Estimates for ideal, clean interfaces

Formula & Functional & Remark & Work of separation W$_{sep}$ [J/m²] \\
\hline
Fddd TiSi2(111) on Im-3m W(100) & ML-estimated r2SCAN+rVV10 & - & 5 \\
TiSi (110) (Pnma)/Cr$_{2}$AlC (0001) (P6$_{3}$/mmc) stack & ML-estimated r2SCAN+rVV10 & - & 4.3 \\
K$_{2}$S$_{3}$ (100) (Cmc2$_{1}$)/MgB$_{9}$N (10-11) (R-3m) stack & ML-estimated r2SCAN+rVV10 & - & 1.2 \\
Pm-3m FeCo(110) on Pca21 HfO2(100) & ML-estimated r2SCAN+rVV10 & this method failed a lab check: work of separation & 1.7 \\
Al (100) (Fm-3m)/Hf$_{3}$Ge$_{2}$ (100) (P4/mbm) stack & ML-estimated r2SCAN+rVV10 & - & 2.9 \\
GaPO$_{4}$ (0001) (P3$_{1}$21)/Cs$_{2}$O (0001) (R-3m) stack & ML-estimated r2SCAN+rVV10 & - & 1.1 \\
YNi$_{2}$ (111) (Fd-3m)/TiTe$_{2}$ (0001) (P-3m1) stack & ML-estimated r2SCAN+rVV10 & - & 1.9 \\
YbIn (110) (Pm-3m)/Bi$_{4}$Se$_{3}$ (0001) (R-3m) stack & ML-estimated r2SCAN+rVV10 & - & 1.1 \\
Lu (0001) (P6$_{3}$/mmc)/Na$_{3}$OCl (110) (Pm-3m) stack & ML-estimated r2SCAN+rVV10 & this method failed a lab check: work of separation & 1.2 \\
Ta (110) (Im-3m)/Ca$_{4}$Bi$_{2}$O (001) (I4/mmm) stack & ML-estimated r2SCAN+rVV10 & this method failed a lab check: work of separation & 1.4 \\
WSi$_{2}$ (001) (I4/mmm)/PtSe$_{2}$ (0001) (P-3m1) stack & ML-estimated r2SCAN+rVV10 & - & 1 \\
FeAl$_{3}$Si$_{2}$ (100) (Pbcn)/AlNbO$_{4}$ (001) (C2/m) stack & ML-estimated r2SCAN+rVV10 & this method failed a lab check: work of separation & 0.8 \\
Mo$_{3}$Te$_{4}$ (01-12) (R-3)/YB$_{4}$ (100) (P4/mbm) stack & ML-estimated r2SCAN+rVV10 & - & 1 \\
Lu (0001) (P6$_{3}$/mmc)/GaO$_{2}$H (100) (Pnma) stack & ML-estimated r2SCAN+rVV10 & this method failed a lab check: work of separation & 3.2 \\
Ag (100) (Fm-3m)/CdSe (0001)A (P6$_{3}$mc) stack & ML-estimated r2SCAN+rVV10 & this method failed a lab check: work of separation & 0.9 \\
R-3m Y2C(0001) on R-3c Al2O3(0001) & ML-estimated r2SCAN+rVV10 & this method failed a lab check: work of separation & 1.9 \\
La (111)/rock salt-structured KBr (001) interface & ML-estimated r2SCAN+rVV10 & this method failed a lab check: a work of adhesion's change between two substrates & 0.4 \\
Li (110)/N-terminated TaN (10−12) (tungsten carbide type) interface & ML-estimated r2SCAN+rVV10 & this method has passed no lab check, and failed one on pairs that react & 2.5 \\
Cu$_{2}$CdSnTe$_{4}$ (001) (I-42m)/NaCl (100) (Fm-3m) stack & ML-estimated r2SCAN+rVV10 & - & 0.2 \\
Ni$_{3}$S$_{2}$ (01-12) (R32)/ZnSe (110) (F-43m) stack & ML-estimated r2SCAN+rVV10 & this method failed a lab check: work of separation & 1.2 \\
Ti$_{2}$AlC (0001) (P6$_{3}$/mmc)/YMg (111) (Pm-3m) stack & ML-estimated r2SCAN+rVV10 & - & 2.8 \\
Ru$_{2}$Si (001) (Pnma)/Cr$_{3}$C (011) (Pnma) stack & ML-estimated r2SCAN+rVV10 & - & 5.1 \\
PtSn$_{2}$ (111) (Fm-3m)/HfW$_{2}$ (100) (Fd-3m) stack & ML-estimated r2SCAN+rVV10 & - & 3.2 \\
Rh (100) (Fm-3m)/CaZnF$_{4}$ (001) (I4$_{1}$/a) stack & ML-estimated r2SCAN+rVV10 & this method failed a lab check: work of separation & 0.7 \\
Pd$_{7}$Se$_{4}$ (100) (P2$_{1}$2$_{1}$2)/Ga$_{2}$O$_{3}$ (01-12) (R-3c) stack & ML-estimated r2SCAN+rVV10 & this method failed a lab check: work of separation & 1.2 \\
MgAu (111) (Pm-3m)/Co (0001) (P6$_{3}$/mmc) stack & ML-estimated r2SCAN+rVV10 & - & 2.7 \\
AgAuF$_{4}$ (112) (I4/mcm)/InSe (0001) (P-6m2) stack & ML-estimated r2SCAN+rVV10 & - & 0.3 \\
NbRu (111) (P4/mmm)/Pt$_{2}$Si (112) (I4/mmm) stack & ML-estimated r2SCAN+rVV10 & - & 4.1 \\
Ca (100) (Fm-3m)/NaErS$_{2}$ (10-14) (R-3m) stack & ML-estimated r2SCAN+rVV10 & this method failed a lab check: work of separation & 1.2 \\
ScPd$_{3}$ (100) (Pm-3m)/InGaN$_{2}$ (100) (Pmc2$_{1}$) [wurtzite (11-20)] stack & ML-estimated r2SCAN+rVV10 & this method failed a lab check: work of separation & 3.6 \\
Sn (110) (I4$_{1}$/amd)/HfH$_{2}$ (101) (I4/mmm) stack & ML-estimated r2SCAN+rVV10 & - & 1.6 \\
Sr$_{3}$Sn$_{2}$O$_{7}$ (100) (Cmcm)/CdSnP$_{2}$ (100) (I-42d) stack & ML-estimated r2SCAN+rVV10 & - & 0.7 \\